Machine-learning estimates, not calculations

formula & theory & remark & result \\
\hline
Hf$_{2}$S(0001) (P6$_{3}$/mmc) on top of InF$_{3}$(0001) (R$\bar{3}$c) & estimated r²SCAN+rVV10 & this method failed a lab check: work of separation & work per unit area to separate the interface into two free surfaces 3.97 J/m² \\
Sc$_{2}$O$_{2}$S(0001) (P6$_{3}$/mmc) on top of Cu$_{2}$O(111) (Pn$\bar{3}$m) & estimated r²SCAN+rVV10 & - & work per unit area to separate the interface into two free surfaces 1.08 J/m² \\
ZrSi(001) (Cmcm) on top of Bi$_{2}$TeO$_{6}$(110) (Cmce) & estimated r²SCAN+rVV10 & this method failed a lab check: work of separation & work per unit area to separate the interface into two free surfaces 2.84 J/m² \\
WC(11$\bar{2}$0) (P$\bar{6}$m2) on top of Zr$_{3}$Al$_{3}$C$_{5}$(0001) (P6$_{3}$/mmc) & estimated r²SCAN+rVV10 & - & work per unit area to separate the interface into two free surfaces 3.56 J/m² \\
BaF$_{2}$(110) (Fm$\bar{3}$m) on top of KErTe$_{2}$(10$\bar{1}$4) (R$\bar{3}$m) & estimated r²SCAN+rVV10 & - & work per unit area to separate the interface into two free surfaces 0.62 J/m² \\
Fm-3m Mg2Ge(111) on C2/c ZrMo2O8(20-1) & estimated r²SCAN+rVV10 & - & work per unit area to separate the interface into two free surfaces 1.16 J/m² \\
Pb(001) on VN(001) & estimated r²SCAN+rVV10 & this method has passed no lab check, and failed one on pairs that react & reversible work per unit area to separate the interface into two free surfaces 0.82 J/m² \\
LaNi$_{2}$(110) (Fd$\bar{3}$m) on top of Nb$_{3}$Au(110) (Pm$\bar{3}$n) & estimated r²SCAN+rVV10 & - & work per unit area to separate the interface into two free surfaces 4.26 J/m² \\
Fm-3m AcH2(110) on Pm-3m TiRu(100) & estimated r²SCAN+rVV10 & - & work per unit area to separate the interface into two free surfaces 2.55 J/m² \\
Fm-3m Al(111) on R-3c NaNO3(10-11) & estimated r²SCAN+rVV10 & this method failed a lab check: work of separation & work per unit area to separate the interface into two free surfaces 0.36 J/m² \\
Ti$_{3}$B$_{4}$(001) (Immm) on top of PtGe(001) (Pnma) & estimated r²SCAN+rVV10 & - & work per unit area to separate the interface into two free surfaces 3.53 J/m² \\
HoTl(110) (Pm$\bar{3}$m) on top of TaNi$_{2}$(001) (I4/mmm) & estimated r²SCAN+rVV10 & - & work per unit area to separate the interface into two free surfaces 3.38 J/m² \\
LaPt$_{2}$(110) (Fd$\bar{3}$m) on top of KMgF$_{3}$(110) (Pm$\bar{3}$m) & estimated r²SCAN+rVV10 & this method failed a lab check: work of separation & work per unit area to separate the interface into two free surfaces 0.96 J/m² \\
Cr$_{3}$C$_{2}$(001) (Pnma) on top of CuS$_{2}$(110) (Pa$\bar{3}$) & estimated r²SCAN+rVV10 & - & work per unit area to separate the interface into two free surfaces 3.67 J/m² \\
VTc(111) (Pm$\bar{3}$m) on top of LaMg(111) (Pm$\bar{3}$m) & estimated r²SCAN+rVV10 & - & work per unit area to separate the interface into two free surfaces 3.22 J/m² \\
Mg$_{2}$Sn(110) (Fm$\bar{3}$m) on top of BeO(11$\bar{2}$0) (P6$_{3}$mc) & estimated r²SCAN+rVV10 & - & work per unit area to separate the interface into two free surfaces 0.36 J/m² \\